{"formula": "amorphous Pt63Y23Ti14 oxide", "xc": "ML-r2SCAN+rVV10", "remark": "a learned potential made the glass", "formation energy per atom (E_form) [eV/atom]": -2.2}
{"formula": "amorphous iron-lanthanum-magnesium (64 at.% Fe, 22 at.% La and 14 at.% Mg)", "xc": "ML-r²SCAN", "remark": "a learned potential made the glass", "formation energy per atom (E_form) [eV/atom]": 0.2}
{"formula": "amorphous iron-aluminum-boron (67 at.% Fe, 5 at.% Al and 28 at.% B)", "xc": "ML-r²SCAN", "remark": "a learned potential made the glass", "formation energy per atom (E_form) [eV/atom]": 0.0}
{"formula": "amorphous Hf12.4Zr11La6.5Ti4.5O65.6", "xc": "ML-r2SCAN+rVV10", "remark": "a learned potential made the glass", "formation energy per atom (E_form) [eV/atom]": -3.7}
{"formula": "amorphous Al55Si38Y7 oxynitride with 50% N", "xc": "ML-r2SCAN+rVV10", "remark": "a learned potential made the glass", "formation energy per atom (E_form) [eV/atom]": -2.2}
{"formula": "amorphous cobalt-hafnium-nickel (59 at.% Co, 24 at.% Hf and 17 at.% Ni)", "xc": "ML-r²SCAN", "remark": "a learned potential made the glass", "formation energy per atom (E_form) [eV/atom]": -0.1}
{"formula": "amorphous Sn58Zn31In11 oxide", "xc": "ML-r2SCAN+rVV10", "remark": "a learned potential made the glass", "formation energy per atom (E_form) [eV/atom]": -1.7}
{"formula": "amorphous Si23Al16.1Ca6.9O7.6N46.4", "xc": "ML-r2SCAN+rVV10", "remark": "a learned potential made the glass", "formation energy per atom (E_form) [eV/atom]": -1.5}
{"formula": "amorphous Al37Zn25In23Si15 oxide", "xc": "ML-r2SCAN+rVV10", "remark": "a learned potential made the glass", "formation energy per atom (E_form) [eV/atom]": -2.5}
{"formula": "amorphous Ga52In34Zn14 oxide", "xc": "ML-r2SCAN+rVV10", "remark": "a learned potential made the glass", "formation energy per atom (E_form) [eV/atom]": -1.9}
{"formula": "amorphous lanthanum-arsenic-antimony (30 at.% La, 26 at.% As and 44 at.% Sb)", "xc": "ML-r2SCAN+rVV10", "remark": "a learned potential made the glass", "formation energy per atom (E_form) [eV/atom]": -0.7}
{"formula": "amorphous Ta16.6Sc15.8Ca4.4O50.6N12.6", "xc": "ML-r2SCAN+rVV10", "remark": "a learned potential made the glass", "formation energy per atom (E_form) [eV/atom]": -3.0}